Provenance: each value below was estimated by a machine-learned model emulating the named method, and none was calculated or measured. Some random noise has been added.

Applied to the first-neighbour pair formed by interstitial H and Mn at a site normally held by Si in SiC (P63mc), ML-predicted HSE06 gives the binding energy (separated minus paired, all defects neutral) as 3.11 eV.
When a film of Cu(111) on Sc-ended aluminium diboride-type ScB2(0001) with H at a dose of 7.8e14 cm^-2 at the interface (remark: not checked against measurements) is treated with ML-predicted r2SCAN, the relaxed interfacial work of separation is 2.1 J/m².
With exchange and correlation described by ML-predicted HSE06, the binding energy for the nearest-neighbour pair of a single Bi atom replacing Ti and the O monovacancy in rutile TiO2 (remark: all defects neutral) is about 1.92 eV.
The entry for germanium containing the Pt_i defect attached to a vacancy decorated with one Be on adjacent substitutional sites records the ML-predicted HSE06 neutral-interstitial binding energy as 3.9 eV.
The ML-predicted HSE06 data give the binding energy for a defect pair in SiGe (F-43m) with H at a site normally held by Si next to one Cd atom in place of a host Ge atom (remark: all defects neutral) as about 1.87 eV.
Here the segregation energy (dopant energy at the best interface site minus that inside the semiconductor) for an interstitial Ni atom sitting between the ScNiGa2 film and the Si(001) surface (remark: an idealized interface) is given by ML-predicted r2SCAN as about -2.0 eV.
The ML-predicted r2SCAN functional places the interfacial dopant segregation energy for one Ti atom in an interstitial position sitting between the Li (bcc) film and the Si(001) surface (remark: an idealized interface) at -0.65 eV.
